Learned estimates of DFT results:

ML-DFT (r2SCAN) run on Er/c-BN(110) Schottky contact finished: interfacial energy σ = 0.82 J m-2
ML-DFT (r2SCAN) run on TiAl/diamond(100) Schottky contact finished: interfacial energy σ = 2.78 J m-2